Estimates, from a fitted model

For each compound: ML-estimated hardness H [GPa]; ML-estimated Debye temperature θ_D [kelvins]; ML-estimated Young's modulus [gigapascals]; ML-estimated average volume per atom [Å³]
Si2Rh 9.0 391 130 14.69
Ta0.9Ti0.1N 26.4 493 450 10.88
Ru3YN 8.1 412 290 14.00
Ca5CrGe3 3.42 308 74 25.4
Tl9SbSe6 0.76 109 26 29.4
ZnCo 2.79 401 160 12.38
Nb0.3Mn2.7 7.5 428 190 13.02
Ti0.1Ta0.9C 30.2 616 523 10.94